Estimates, from a fitted model

Columns: ML-estimated direct gap [eV]; ML-estimated θ_D [kelvins]; ML-estimated volume per atom [Å³]; ML-estimated band gap [eV]; ML-estimated highest zone-centre phonon frequency [THz]
Co0.09Ga1.91S3 | 2.8, 311, 21.5, 2.7, 12.1
GeCr2Se4 | 1.0, 254, 20.7, 0.79, 8.74
ScPS4 | 2.7, 277, 22.3, 2.5, 18.2
Cu1.63Ag0.15Se | 0.9, 209, 17.32, 1.2, 7.20
NbBiSr2O6 | 3.3, 356, 14.75, 2.9, 22.9
Pnnm GaO | 3.8, 376, 14.74, 3.3, 19.8
KHoSe2 | 3.8, 237, 28.5, 3.2, 5.59
RhCs2Ge2 | 0.9, 142, 33.3, 0.9, 10.4
I-43d Eu3Ag2Ge1.88Si0.12Se8 | 1.9, 187, 26.0, 2.0, 8.35
WNiSe4 | 0.62, 217, 19.58, 0.46, 9.35
Cs2AgBiBr5.3I0.7 | 2.5, 134, 37.1, 2.2, 5.22
I-4 SnInAuSe4 | 1.1, 166, 26.9, 1.1, 6.85
ZnSc2O4 | 5.2, 600, 11.83, 5.1, 19.9
SiAgPtSe4 | 1.4, 186, 22.7, 1.4, 13.1
GaBi0.01P0.99 | 2.4, 435, 20.4, 2.2, 11.2
ZnSr2O3 | 4.6, 405, 14.95, 4.1, 17.5
Cu8Ge4O13 | 2.0, 336, 11.85, 2.2, 23.0
EuTmCu0.3Tl0.7S3 | 1.6, 226, 24.4, 1.8, 8.59
Tb3Fe5S12 | 1.0, 304, 19.50, 0.57, 11.5
Se0.86O0.14 | 1.9, 153, 26.2, 2.0, 16.4
FeF6C2SeCl3 | 3.3, 187, 18.73, 3.3, 39.7
In2CuNaS4 | 2.0, 255, 22.6, 1.8, 10.1
C0.94B0.06 | 4.2, 1468, 7.08, 3.2, 48.6
DySb2S4 | 1.6, 232, 24.0, 1.3, 9.74